Machine-learning estimates, not calculations

According to estimated r2SCAN+rVV10, RbErO2(0001) (R-3m) with a CaZn2As2(0001) (P-3m1) overlayer has a W_sep of 0.27 J m⁻².

According to estimated r2SCAN+rVV10, thorium mononitride (100) (Fm-3m) with a Cr3C(001) (Pnma) overlayer has a W_sep of 2.99 J m⁻².

According to estimated r2SCAN+rVV10, LaPd3(110) (Pm-3m) with a tin(100) (I41/amd) overlayer has a W_sep of 2.57 J m⁻².

According to estimated r2SCAN+rVV10, beryllium oxide (0001)B (P63mc) with an YPt2(111) (Fd-3m) overlayer (remark: this method failed a lab check: work of separation) has a W_sep of 2.91 J m⁻².

According to estimated r2SCAN+rVV10, diplatinum silicide (100) (I4/mmm) with a Hf3AlN(001) (Cmcm) overlayer has a W_sep of 3.7 J m⁻².

According to estimated r2SCAN+rVV10, potassium magnesium fluoride (100) (Pm-3m) with a barium dititanate (001) (C2) overlayer has a W_sep of 0.55 J m⁻².

According to estimated r2SCAN+rVV10, Pt2Si3(0001) (P63/mmc) with a nickel monoaluminide (110) (Pm-3m) overlayer has a W_sep of 2.69 J m⁻².

According to estimated r2SCAN+rVV10, chromium dioxide (110) (P42/mnm) with a molybdenum diboride (01-12) (R-3m) overlayer has a W_sep of 2.64 J m⁻².